Estimated by a model fitted to DFT

compound; symmetry; case; theory; result
monoclinic ZrO₂; -; Se atom occupying an O lattice site neighboring the Zr vacancy (Se_O–V_Zr); ML-predicted HSE06; binding energy (positive if they attract) (Se_O(0) + v_Zr(-4) → Se_O–v_Zr(-4)) 1.63 eV
monoclinic Ga₂O₃; -; Ge atom occupying a Ga lattice site neighboring the Ga self-interstitial (Ge_Ga–Gaᵢ); ML-predicted HSE06; binding energy (positive if they attract) (between neutral defects) 0.22 eV
zinc-blende InP; F-43m; Cl on P's site next to P on In's site; ML-HSE06; binding energy (positive if they attract) (Cl_P(0) + P_In(0) → Cl_P–P_In(0)) 1.53 eV
diamond (C); -; Be interstitial neighboring a N interstitial (Beᵢ–Nᵢ); ML-estimated HSE06; binding energy (positive if they attract) (Be_i(+1) + N_i(0) → Be_i–N_i(+1)) 2.55 eV
zinc-blende GaAs; F-43m, #216; Al atom occupying a Ga lattice site neighboring a N interstitial (Al_Ga–Nᵢ); surrogate HSE06; binding energy (positive if they attract) (Fermi level at mid-gap) 0.37 eV
anatase (TiO₂); -; La atom occupying a Ti lattice site neighboring a S atom occupying an O lattice site (La_Ti–S_O); surrogate HSE06; binding energy (positive if they attract) (Fermi level at mid-gap) 0.68 eV
o-HfO₂; Pca2₁, #29; Hf vacancy neighboring the O self-interstitial (V_Hf–Oᵢ); estimated HSE06; binding energy (positive if they attract) (v_Hf(0) + O_i(+2) → v_Hf–O_i(+2)) 2.52 eV
HfZrO4; Pc; Cu on Hf's site next to Ga on Zr's site, an ordered alloy; estimated HSE06; binding energy (positive if they attract) (Cu_Hf(-1) + Ga_Zr(-1) → Cu_Hf–Ga_Zr(-2)) 0.37 eV
α-Al₂O₃; R-3c, #167; Y atom occupying an Al lattice site neighboring a Zr atom occupying an Al lattice site (Y_Al–Zr_Al); ML-predicted HSE06; binding energy (positive if they attract) (Fermi level at the valence band's top) -0.09 eV
CuAu-type In₀.₅Ga₀.₅As; -; Ca atom occupying a Ga lattice site neighboring a La atom occupying a Ga lattice site (Ca_Ga–La_Ga), compositionally ordered alloy; ML-estimated HSE06; binding energy (positive if they attract) (Fermi level at the valence band's top) 0 eV
InGaZnO4; P2/m; interstitial H next to interstitial K, an ordered alloy; estimated HSE06; binding energy (positive if they attract) (between neutral defects) -0.15 eV
α-quartz SiO2; P3221; Fe on Si's site next to a vacancy of Si; surrogate HSE06; binding energy (positive if they attract) (Fermi level at the conduction band's bottom) -1.58 eV